Estimates for ideal, clean interfaces

crystal	functional	remark	work of separation [J/m²]
cubic LaPd3(111) on a δ-TaNi3(100) substrate	surrogate r²SCAN+rVV10	-	3.4
hexagonal Cr2AlC(0001) on a trigonal SrMg2As2(10-11) substrate	surrogate r²SCAN+rVV10	this method failed a lab check: work of separation	1.8